# Machine-learning estimates for known or invented materials

Task: estimate the ML-HSE06 with spin–orbit coupling result for In0.25Ga0.75As/In0.1875Ga0.8125As0.6875P0.3125 on GaAs(001) (remark: this method failed a lab check).
Answer: ΔE_v (In0.25Ga0.75As relative to In0.1875Ga0.8125As0.6875P0.3125) 0.2 eV

Q: What does ML-HSE06 with spin–orbit coupling give for the junction between ZnO and Mg0.375Cd0.0625Zn0.5625O on AlN(0001) (remark: this method failed a lab check)?
A: The ΔE_v (ZnO relative to Mg0.375Cd0.0625Zn0.5625O) is 0.4 eV.

Task: estimate the ML-HSE06 with spin–orbit coupling result for the junction between In0.6875Ga0.3125As and In0.125Ga0.875As0.375Sb0.625 on InP(001) (remark: this method failed a lab check).
Answer: ΔE_v (In0.6875Ga0.3125As relative to In0.125Ga0.875As0.375Sb0.625) -0.5 eV

Task: estimate the ML-HSE06 with spin–orbit coupling result for the junction between Si and MgS on Si0.46875Ge0.53125(001) (remark: this method failed a lab check).
Answer: ΔE_v (Si relative to MgS) 2.2 eV

Q: What does ML-HSE06 with spin–orbit coupling give for the junction between Si0.125Ge0.875 and Si0.40625Ge0.5Sn0.09375 on GaAs(001) (remark: this method failed a lab check)?
A: The ΔE_v (Si0.125Ge0.875 relative to Si0.40625Ge0.5Sn0.09375) is 0.1 eV.

Task: estimate the ML-HSE06 with spin–orbit coupling result for CdTe/In0.8125Al0.1875Sb on MgTe(001) (remark: this method failed a lab check).
Answer: ΔE_v (CdTe relative to In0.8125Al0.1875Sb) -0.6 eV

Task: estimate the ML-HSE06 with spin–orbit coupling result for the junction between Si0.875Sn0.125 and Si0.90625Ge0.09375 on Ge(001) (remark: this method failed a lab check).
Answer: ΔE_v (Si0.875Sn0.125 relative to Si0.90625Ge0.09375) 0.1 eV

Task: estimate the ML-HSE06 with spin–orbit coupling result for the junction between Al0.5Ga0.5As0.0625P0.9375 and Al0.5625Ga0.4375As0.625Sb0.375 on Hg0.0625Cd0.9375Se(110) (remark: this method failed a lab check).
Answer: ΔE_v (Al0.5Ga0.5As0.0625P0.9375 relative to Al0.5625Ga0.4375As0.625Sb0.375) -0.4 eV